Estimated by a model fitted to DFT

Calculations on F at a C site beside B at a C site in 4H-SiC (space group P63mc) with estimated HSE06 yield a binding energy (positive if they attract) (Fermi level at the conduction band's bottom) of 0.6 eV.
With surrogate HSE06, we obtain for the Se_O substitutional defect in the first coordination shell of an extra Zn atom between lattice sites in wurtzite ZnO a pair binding energy (Se_O(0) + Zn_i(+2) → Se_O–Zn_i(+2)) of 0.29 eV.
Calculations on the Br_O-Re_Ga pair in beta-Ga2O3 with surrogate HSE06 yield a reaction energy gain for Br_O(+1) + Re_Ga(+2) → Br_O–Re_Ga(+3) of -1 eV.
With ML-estimated HSE06, we obtain for an Y atom occupying a Si site paired with interstitial H in β-Si3N4 a complex binding energy with E_F at the conduction band's bottom of -0.19 eV.
Calculations on F on N's site next to a vacancy of N in c-BN with ML-HSE06 yield a neutral-state association energy of 1.82 eV.
With estimated HSE06, we obtain for an O atom occupying a Zr site next to Si at an O site in monoclinic ZrO2 a reaction energy gain for O_Zr(0) + Si_O(0) → O_Zr–Si_O(0) of 4.8 eV.
With ML-estimated HSE06, we obtain for Se at an O site beside N at an O site in monoclinic HfO2 (space group P21/c) a binding energy (positive if they attract) (N_O(+1) + Se_O(+2) → N_O–Se_O(+3)) of 2.03 eV.
With ML-estimated HSE06, we obtain for a nearest-neighbor pair of an extra, interstitial oxygen atom and aluminum at a tungsten site in 2H-WSe2 (space group P63/mmc) a Fermi-level-dependent binding energy at mid-gap of 0.43 eV.
With surrogate HSE06, we obtain for As on Mo's site next to B on Mo's site in 2H-MoS2 (space group P63/mmc) a neutral complex dissociation energy of 0.71 eV.
Calculations on a vacant Hf site next to an extra, interstitial O atom in HfZrO4 (space group Pc) (an ordered alloy) with estimated HSE06 yield a charge-neutral pair binding energy of 2.2 eV.
With surrogate HSE06, we obtain for the first-neighbour pair formed by the O-on-N substitution and Na occupying one Al site in wurtzite AlN (space group P63mc) a binding energy, neutral complex from neutral partners of 5.87 eV.
Calculations on an extra, interstitial Be atom next to a F_i interstitial in silicon with ML-HSE06 yield a binding energy of the neutral pair of 1.23 eV.
Calculations on scandium at a gallium site beside rhenium substituting for gallium in wurtzite GaN (space group P63mc) with ML-HSE06 yield a pair binding energy (Re_Ga(-1) + Sc_Ga(0) → Re_Ga–Sc_Ga(-1)) of 0.2 eV.
Calculations on a complex of an extra, interstitial carbon atom and an extra, interstitial copper atom in α-quartz SiO2 (space group P3221) with surrogate HSE06 yield a binding energy for E_F pinned at the conduction band's bottom of 0.23 eV.
Calculations on lutetium substituting for gallium beside indium on the gallium site in zinc-blende GaP with estimated HSE06 yield a binding energy of the complex formed via In_Ga(0) + Lu_Ga(0) → In_Ga–Lu_Ga(0) of -0.01 eV.
Calculations on a nearest-neighbor pair of Sc replacing a Ga atom and a La_In substitution in crystalline InGaZnO4, with Ga and Zn ordered in rows with surrogate HSE06 yield a binding energy for La_In(+1) + Sc_Ga(0) → La_In–Sc_Ga(+1) of 0.06 eV.
Calculations on the Mg_Hf-Si_Hf pair in hafnon, HfSiO4 with ML-predicted HSE06 yield an association energy for Mg_Hf(-1) + Si_Hf(0) → Mg_Hf–Si_Hf(-1) of 0.76 eV.
Calculations on the C-on-Ge substitution in the first coordination shell of a single N interstitial in diamond-cubic Ge (space group Fd-3m) with ML-estimated HSE06 yield a binding energy (positive if they attract) (Fermi level at mid-gap) of 0.98 eV.
Calculations on the Ga_Ge substitutional defect with a single Mg atom replacing Ge as its nearest neighbour in rutile GeO2 with ML-estimated HSE06 yield a E_B (neutral) of 0.79 eV.
With surrogate HSE06, we obtain for substitutional Zr on the W site as a nearest neighbour of Li occupying one W site in 2H-WS2 (space group P63/mmc) a stabilization energy of the pair in Li_W(0) + Zr_W(-1) → Li_W–Zr_W(-1) of 1.05 eV.
Calculations on C on O's site next to interstitial Ni in hexagonal La2O3 (space group P-3m1) with ML-estimated HSE06 yield a binding energy (positive if they attract) (between neutral defects) of 1.3 eV.
Calculations on the Zn_Al-Li_i complex in α-Al2O3 with surrogate HSE06 yield a binding energy (positive if they attract) (Zn_Al(0) + Li_i(+1) → Zn_Al–Li_i(+1)) of 0.29 eV.
Calculations on the In_Cu-Li_i pair in cuprite Cu2O with surrogate HSE06 yield a Fermi-level-dependent binding energy at the valence band's top of -1.11 eV.
Calculations on Y on Ga's site next to interstitial Cl in zinc-blende GaAs (space group F-43m) with ML-HSE06 yield an energy released by the reaction Y_Ga(0) + Cl_i(+1) → Y_Ga–Cl_i(+1) of 0.38 eV.